ML-DFT (r2SCAN) predicts that the amorphous SiO2/HfO2 interface modified by an oxide layer of 50 at.% Ca and 50 at.% Lu on a cation basis (remark: a learned potential made the glass; this method failed a lab check; the HfO2 is largely crystalline) has a Vt shift of -0.593 V.

ML-r2SCAN+rVV10 predicts that Cs3S4Sb [Pnma, No. 62] (temperature: 300) has a lattice contribution to the thermal conductivity at 300 K (directional average, single isotope per element, r2SCAN + BTE) of 0.294 W/m·K.

ML-r2SCAN+rVV10 with HSE06 band edges gives CaCO3(0001) (R-3c) covered by CrB(021) (Cmcm) (remark: this method failed a lab check) an Ec − EF at the interface of 3.24 eV.

ML-DFT (r2SCAN) gives Ag2BeSe4Si [I-4, No. 82] an effective hole mass of 0.98 mₑ.

ML-r2SCAN+rVV10 gives the (22-1) surface of Cd3S2Te [Cc, No. 9] a surface energy of 0.49 J/m².

ML-r2SCAN+U gives Cs2LiZnO4 [P-31m] a shear modulus of 12.7 GPa.

ML-r2SCAN+rVV10 gives ZnTe(110) (F-43m)/NbRh3(111) (Pm-3m) (remark: this method failed a lab check) a separation work of 2.19 J/m².

ML-DFT (r2SCAN) gives a dilute Mo solute in fcc Cu a heat of solution with respect to the pure elemental solute of 2.04 eV.

ML-r2SCAN+rVV10 predicts that the (010) surface of LiSmS2 [C2/m] (remark: 4f levels left out) has an E_vac − E_VBM of 5.46 eV.

ML-r2SCAN+rVV10 gives the (10-14) surface of As2Cs2Sr [R-3m, No. 166] (from the bulk band edges) an E_vac − E_VBM of 2.14 eV.

ML-DFT (r2SCAN) gives ordered K1.5Rb0.5CrO4 [P-3m1, No. 164] an effective hole mass of 6.7 mₑ.

ML-r2SCAN+rVV10 gives B0.49Si0.32Zr0.19O1.28N0.32 glass (remark: a learned potential made the glass) a mass density of 2.85 g/cc.